Estimates, from a fitted model

# ML-estimated energy of formation [eV per atom]
HgH2 = 0.26
EuRu2 = -0.13
Sn3PdI16 = -0.36
Sc2InPt2 = -1.05
SrFe2B2O7 = -2.42
Li2Cd2SiBr2F8 = -2.66
Ho3Os22 (I41/amd) = -0.04
Cs6Rb3Y4BiBr24 = -1.99
Al6CrNi4O16 = -2.58
Tb4Bi3 = -0.96
In2Se2.44Te0.56 = -0.59
Ca7H12I2 = -0.84
Ni3Ag4 = 0.13
Y2S4O11 = -2.19
TmP = -1.74
Hf3SnSe8 = -1.19